Pt(111) on BN(0001) (layered boron nitride structure) | ML-r2SCAN+rVV10 with HSE06 band edges | Schottky barrier height for electrons: 4.1 eV